Output of a DFT surrogate for known or invented materials:

When amorphous Zn63Zr31Ga6 oxide is calculated with ML-r²SCAN+rVV10 (remark: a learned potential made the glass), the dens. is 5.50 g/cm³. When a-Sc2O3-SiO2-SrO-Al2O3 (37.3 mol% SiO2, 13.4 mol% SrO and 3.7 mol% Al2O3, balance Sc2O3) is calculated with ML-r²SCAN+rVV10 (remark: a learned potential made the glass), the dens. is 3.49 g/cm³. When amorphous Nb47Pb28Al25 oxide is calculated with ML-r²SCAN+rVV10 (remark: a learned potential made the glass), the dens. is 5.35 g/cm³. When a-Sc2O3-Ta2O5-SiO2 (33.3 mol% Ta2O5 and 29.1 mol% SiO2, balance Sc2O3) is calculated with ML-r²SCAN+rVV10 (remark: a learned potential made the glass), the dens. is 5.50 g/cm³. We ran ML-r²SCAN+rVV10 on amorphous La37Ti29Nb18Cu16 oxide (remark: a learned potential made the glass) and found that its dens. is 5.35 g/cm³. We ran ML-r²SCAN+rVV10 on a-Y2O3-TiO2 (37.9 mol% Y2O3, balance TiO2) (remark: a learned potential made the glass) and found that its dens. is 4.69 g/cm³. When a-HfO2-SiO2-BaO (27 mol% SiO2 and 15 mol% BaO, balance HfO2) is calculated with ML-r²SCAN+rVV10 (remark: a learned potential made the glass), the dens. is 6.73 g/cm³. We ran ML-r²SCAN+rVV10 on a-Si0.56Al0.44OxNy (N/(N+O) = 0.31) (remark: a learned potential made the glass) and found that its dens. is 2.85 g/cm³. We ran ML-r²SCAN+rVV10 on Ga38Ge31Ba31 amorphous alloy (remark: a learned potential made the glass) and found that its dens. is 5.20 g/cm³. When amorphous WO3/Ga2O3-doped SnO2 (6.3 mol% WO3 and 5.3 mol% Ga2O3) is calculated with ML-r²SCAN+rVV10 (remark: a learned potential made the glass), the dens. is 6.50 g/cm³. When a-Nb2O5-TiO2 (42.5 mol% TiO2, balance Nb2O5) is calculated with ML-r²SCAN+rVV10 (remark: a learned potential made the glass), the dens. is 4.20 g/cm³. We ran ML-r2SCAN on Nb52Sc48 amorphous alloy (remark: a learned potential made the glass) and found that its dens. is 5.55 g/cm³. When a-S87Te10As3 is calculated with ML-r²SCAN+rVV10 (remark: a learned potential made the glass), the dens. is 2.54 g/cm³. When a-Ta2O5-B2O3-CaO (34.5 mol% B2O3 and 23 mol% CaO, balance Ta2O5) is calculated with ML-r²SCAN+rVV10 (remark: a learned potential made the glass), the dens. is 5.47 g/cm³. When amorphous MgO/CaO/Li2O-doped SiO2 (10.4 mol% MgO, 5.2 mol% CaO and 4.2 mol% Li2O) is calculated with ML-r²SCAN+rVV10 (remark: a learned potential made the glass), the dens. is 2.38 g/cm³. When a-ZnO-GeO2-WO3 (32 mol% GeO2 and 14 mol% WO3, balance ZnO) is calculated with ML-r²SCAN+rVV10 (remark: a learned potential made the glass), the dens. is 5.41 g/cm³.